Surrogate-model predictions

rutile TiO2, Au_int [-1] | ML-r2SCAN | migration barrier 1.19 eV
Y3Al5O12 (Ia-3d), migration of interstitial Br, garnet, charge +1 | ML-r2SCAN | diffusion barrier 1.06 eV
AlN (P6₃mc, hexagonal), diffusion of interstitial vanadium, wurtzite, singly positive | ML-predicted r2SCAN | migration barrier 2.37 eV
Y2O3, Y-site W with an adjacent Y vacancy [-2], bixbyite | ML-predicted HSE06 | migration barrier 3.31 eV
BN (F-43m), Ge interstitial in the -2 charge state, zinc-blende | ML-HSE06 | diffusion barrier 2.47 eV
litharge-type SnO, interstitial Ge atoms [+2] | ML-predicted r2SCAN | migration barrier 0.94 eV
SiC, +1 state of interstitially diffusing La, 4H | ML-predicted HSE06 | diffusion barrier 2.39 eV
rhombohedral LiTaO3, Br_int(-1) | surrogate r2SCAN | rate-limiting migration barrier 1.03 eV
zinc-blende ZnSe, 0 state of mobile interstitial Mn | ML-r2SCAN | activation energy for migration 0.41 eV
WS2, In_i in charge state +3, bulk 2H | ML-predicted r2SCAN | hopping barrier for long-range diffusion 1.42 eV
ZnS (F-43m), Be in interstitial configuration with charge +2, zinc-blende | estimated r2SCAN | migration barrier 0.8 eV
zinc-blende GaP, O interstitial carrying total charge -2 | ML-r2SCAN | migration enthalpy 1.73 eV